# Approximate values from a learned model

KNiF₃(100) [Pm-3m] deposited on Rb₂S(110) [Fm-3m], coincidence cell 3 | ML-r²SCAN+rVV10 (remark: this method failed a lab check) | W_sep 0.90 J m⁻²
O₂Cd₉ in P2₁/c, neutral point defect Vac_O, O-rich | ML-r²SCAN | E_f 2.76 eV
C₁₀H₁₀S₈(011) slab in P-1 | ML-r²SCAN+rVV10 | IP 4.85 eV
In₄Ni₂Er₅ in Pbam | ML-r²SCAN | G-modulus 41.5 GPa